Estimates, from a fitted model

# ML-estimated bandgap [eV]; ML-estimated Debye temperature θ_D [kelvins]
Ba4Ge3Br2O9 is 4.58, 270
Mg3Ca0.01B1.99O6 is 7.69, 770
ordered AgAlSe0.5S1.5 is 3.06, 250
Tb1.8Fe0.2TeO2 is 1.41, 280
ordered Ga0.25Al0.75BO3 is 7.15, 850
Rb3MnBr5 is 4.75, 140
Ca5Cu2O6 is 3.42, 460
Na2Mg2Si2Rh4O13 is 2.39, 480
Al0.5Sc0.5N is 3.69, 770
Zn0.97Fe0.03S is 3.51, 340
NaNdSe2 is 2.84, 240
EuAlCuS3 is 2.28, 290
AgSbTeO is 0.65, 180
CeInS3 is 1.23, 270
Sm2CCl2 is 0.40, 240
CuGa0.9Cr0.1O2 is 2.72, 460
BaSrPb0.3Zn0.7WO6 (Fm-3m) is 3.38, 330
Te0.9S0.1 is 0.54, 150
Cs2Te0.4Se0.6 is 3.12, 110
In0.21Ga1.79HgSe4 is 1.89, 200
SiInSe3 is 1.78, 200
GeBiS2I is 1.34, 170
Zn0.94Hg0.06Se is 2.22, 260
Y3WO7 is 1.86, 460